Neural-network predictions for known or invented materials:

With ML-r²SCAN+D3, we obtain for amorphous As42Si7Sb7S44 (remark: a learned potential made the glass) a ΔE_f of -0.1 eV atom⁻¹. With ML-r2SCAN, we obtain for amorphous Ta52Si27Sc21 oxide (remark: a learned potential made the glass) a ΔE_f of -3.1 eV atom⁻¹. With ML-r²SCAN+D3, we obtain for glassy Ge18Si10As65Sb7 (at.%) (remark: a learned potential made the glass) a ΔE_f of 0.0 eV atom⁻¹. With ML-r²SCAN+D3, we obtain for glassy Ga10Sb8Se82 (at.%) (remark: a learned potential made the glass) a ΔE_f of -0.1 eV atom⁻¹. Calculations on glassy Si0.88Sr0.12O1.44N0.29 with ML-r2SCAN (remark: a learned potential made the glass) yield a ΔE_f of -2.6 eV atom⁻¹. Calculations on glassy Si22As8S70 (at.%) with ML-r²SCAN+D3 (remark: a learned potential made the glass) yield a ΔE_f of -0.4 eV atom⁻¹. Calculations on glassy (SiO2)0.671(Y2O3)0.29(TiO2)0.039 with ML-r2SCAN (remark: a learned potential made the glass) yield a ΔE_f of -3.3 eV atom⁻¹. With ML-r2SCAN, we obtain for glassy SiO2–MgO (83 mol% SiO2, 17 mol% MgO) (remark: a learned potential made the glass) a ΔE_f of -2.9 eV atom⁻¹.